Crystal  Space group  Method  Optical dielectric constant (imaginary part, 633 nm)
Ir2FeRe  Pm  ML-r2SCAN  38.1
Mn2Ti  I4/mmm  ML-r2SCAN  21.4
Nd3BeZn2Sn6Te6  R-3m  ML-r2SCAN+rVV10  15.5
Ti16V3ZnPt7N14  #22  ML-r2SCAN  19.9